Machine-learning estimates, not calculations

Task: estimate the ML-r²SCAN+rVV10 result for Ga₂Se₃(010) [Cc] on a ZnSe(100) [F4̄3m] substrate.
Answer: work of separation 0.5 J/m²

Q: What does ML-r²SCAN+rVV10 give for YRh₂(111) [Fd3̄m] on a HfRu(111) [Pm3̄m] substrate?
A: The work of separation is 3.7 J/m².

Q: What does ML-r²SCAN+rVV10 give for CoB(110) [Pnma] on a SrMoO₄(001) [I4₁/a] substrate (remark: this method failed a lab check: work of separation)?
A: The work of separation is 1.1 J/m².

Q: What does ML-r²SCAN+rVV10 give for Mo₂B(001) [I4/mcm] on an YSi₂(001) [I4₁/amd] substrate?
A: The work of separation is 5.3 J/m².

Q: What does ML-r²SCAN+rVV10 give for NiMnSb(110) [F4̄3m] on a ScNi₂(100) [Fd3̄m] substrate?
A: The work of separation is 3.1 J/m².

Q: What does ML-r²SCAN+rVV10 give for Pmmn RuB2(100) on Pmmn Ag3Sn(021)?
A: The work of separation is 2.4 J/m².

Q: What does ML-r²SCAN+rVV10 give for MgO(100) [Fm3̄m] on a ZnGa₂Te₄(100) [I4̄] substrate?
A: The work of separation is 0.2 J/m².

Task: estimate the ML-r²SCAN+rVV10 result for TiAl₃(101) [I4/mmm] on a SrNb₂O₆(011) [P2₁/c] substrate (remark: this method failed a lab check: work of separation).
Answer: work of separation 1.2 J/m²

Task: estimate the ML-r²SCAN+rVV10 result for LuMg(110) [Pm3̄m] on a CuI(110) [F4̄3m] substrate (remark: this method failed a lab check: work of separation).
Answer: work of separation 1.5 J/m²

Q: What does ML-r²SCAN+rVV10 give for YbPd(111) [Pm3̄m] on a NbAs(103) [I4₁md] substrate?
A: The work of separation is 2.4 J/m².

Q: What does ML-r²SCAN+rVV10 give for Na(110)/Al-terminated Ti₃AlC₂(0001) (312 MAX type) (remark: this method has passed no lab check, and failed one on pairs that react)?
A: The work of separation is 1 J/m².

Task: estimate the ML-r²SCAN+rVV10 result for Ru₄Si₃(010) [Pnma] on a Mo(110) [Im3̄m] substrate.
Answer: work of separation 5.1 J/m²

Q: What does ML-r²SCAN+rVV10 give for Zr₂N₂S(0001) [P6₃/mmc] on a Pb₃O₄(110) [Pbam] substrate?
A: The work of separation is 0.8 J/m².

Task: estimate the ML-r²SCAN+rVV10 result for Ti₅Al₂C₃(0001) [R3̄m] on a CaIn₂P₂(0001) [P6₃/mmc] substrate (remark: this method failed a lab check: work of separation).
Answer: work of separation 2.8 J/m²

Task: estimate the ML-r²SCAN+rVV10 result for Mo₂C(010) [Pbcn] on a NiAl(111) [Pm3̄m] substrate.
Answer: work of separation 4.5 J/m²

Q: What does ML-r²SCAN+rVV10 give for Al(110) [Fm3̄m] on a Na(110) [Im3̄m] substrate?
A: The work of separation is 0.9 J/m².